crystal; symmetry; case; theory; remark; result
Al6Sb4O15; P1, #1; temperature: 300; ML-r2SCAN meta-GGA; -; isotropic average of the lattice thermal conductivity tensor at room temperature without isotopic disorder (phonon Boltzmann equation, r2SCAN meta-GGA) 7.2 W m⁻¹ K⁻¹
Hf3SiO8; P-43m; interstitial B; an ML model of the study of a defect (r²SCAN, against HSE06's band edges, with one trapped carrier's self-interaction removed); further charges may be stable; formation energy of the defect with the Fermi level at mid-gap, under growth conditions that favour it 1.67 eV